# Properties predicted by machine learning for possibly hypothetical materials

HgGeTe (space group P4/nmm), germanium–tellurium anti-site defect pair, charge: 0 by ML-DFT (r2SCAN) -> energy to exchange two nearby atoms 0.8 eV
NiTa<sub>3</sub>S<sub>6</sub> (space group P6<sub>3</sub>22), nickel–tantalum anti-site defect pair, charge: 0 by ML-DFT (r2SCAN) -> energy to exchange two nearby atoms 2.3 eV
Y<sub>2</sub>Pt (space group Pnma), platinum–yttrium anti-site defect pair, charge: 0 by ML-DFT (r2SCAN) -> energy to exchange two nearby atoms 3.5 eV
Mn7Rh9 (space group I4/mmm), Mn and Rh on each other's sites, charge: 0 by ML-DFT (r2SCAN) -> energy to exchange two nearby atoms 0.3 eV
Pt<sub>21</sub>Si<sub>8</sub> (space group I4<sub>1</sub>/a), silicon–platinum anti-site defect pair, charge: 0 by ML-DFT (r2SCAN) -> energy to exchange two nearby atoms 2.0 eV
Sm<sub>2</sub>OCl<sub>4</sub> (space group C2/c), chlorine–oxygen anti-site defect pair, charge: 0 by ML-DFT (r2SCAN) -> energy to exchange two nearby atoms 3.2 eV
ScAgIn (space group P-6m2), scandium–silver anti-site defect pair, charge: 0 by ML-DFT (r2SCAN) -> energy to exchange two nearby atoms 1.4 eV
Rh3Zn (space group Pm-3n), Zn and Rh on each other's sites, charge: 0 by ML-DFT (r2SCAN) -> energy to exchange two nearby atoms 0.5 eV
Pt<sub>6</sub>ZnGa<sub>5</sub> (space group P-62m), zinc–gallium anti-site defect pair, charge: 0 by ML-DFT (r2SCAN) -> energy to exchange two nearby atoms 0.2 eV
barium titanium nitride (BaTiN2) (space group R3), Ba_N + N_Ba antisite pair, charge: 0 by ML-DFT (r2SCAN) -> energy to exchange two nearby atoms 7.2 eV
TiCaSn (space group P6<sub>3</sub>mc), calcium–titanium anti-site defect pair, charge: 0 by ML-DFT (r2SCAN) -> energy to exchange two nearby atoms 1.4 eV
Sr<sub>4</sub>In<sub>2</sub>N (space group I4<sub>1</sub>/amd), indium–strontium anti-site defect pair, charge: 0 by ML-DFT (r2SCAN) -> energy to exchange two nearby atoms 2.5 eV
BaMnIrO<sub>6</sub> (space group P312), iridium–manganese anti-site defect pair, charge: 0 by ML-r²SCAN+U -> energy to exchange two nearby atoms 0.3 eV
GdFeNi<sub>4</sub> (space group P-6m2), iron–nickel anti-site defect pair, charge: 0 by ML-DFT (r2SCAN) -> energy to exchange two nearby atoms 0.4 eV
Ti<sub>7</sub>Cr<sub>2</sub>O<sub>9</sub> (space group P-1), titanium–oxygen anti-site defect pair, charge: 0 by ML-r²SCAN+U -> energy to exchange two nearby atoms 5.2 eV
ZrSn<sub>2</sub> (space group I4<sub>1</sub>/amd), tin–zirconium anti-site defect pair, charge: 0 by ML-DFT (r2SCAN) -> energy to exchange two nearby atoms 2.6 eV
Li<sub>2</sub>HgSnSe<sub>4</sub> (space group Pmn2<sub>1</sub>), lithium–selenium anti-site defect pair, charge: 0 by ML-r²SCAN+rVV10 -> energy to exchange two nearby atoms 2.5 eV
Mn<sub>6</sub>Ni<sub>16</sub>O<sub>7</sub> (space group Fm-3m), manganese–nickel anti-site defect pair, charge: 0 by ML-DFT (r2SCAN) -> energy to exchange two nearby atoms 0.8 eV
Zr<sub>9</sub>Mo<sub>4</sub>Pt (space group P6<sub>3</sub>/mmc), molybdenum–zirconium anti-site defect pair, charge: 0 by ML-DFT (r2SCAN) -> energy to exchange two nearby atoms 1.4 eV
Al2Cu3 (space group P4/nmm), Cu and Al on each other's sites, charge: 0 by ML-DFT (r2SCAN) -> energy to exchange two nearby atoms 0.6 eV
Sc<sub>10</sub>Te<sub>6</sub>AsP<sub>3</sub> (space group Cmmm), tellurium–scandium anti-site defect pair, charge: 0 by ML-DFT (r2SCAN) -> energy to exchange two nearby atoms 6.0 eV
hafnium disilicide (space group P6<sub>2</sub>22), silicon–hafnium anti-site defect pair, charge: 0 by ML-DFT (r2SCAN) -> energy to exchange two nearby atoms 4.0 eV
Te<sub>5</sub>Se<sub>4</sub> (space group P2<sub>1</sub>/c), tellurium–selenium anti-site defect pair, charge: 0 by ML-DFT (r2SCAN) -> energy to exchange two nearby atoms 0.1 eV
BaHfSi3O9 (space group P-6c2), Hf and Si on each other's sites, charge: 0 by ML-DFT (r2SCAN) -> energy to exchange two nearby atoms 3.3 eV